Learned estimates of DFT results for known or invented materials (not simulated directly):

## amorphous FeCrB (atomic ratio Fe:Cr:B = 68:7:25)
ML-r²SCAN results
remark: a learned potential made the glass
ρ: 7.18 g/cm^3

## indium phosphide (100) with a gadolinium overlayer
ML-r²SCAN results
specific interface energy γ<sub>i</sub>: -3.53 J/m²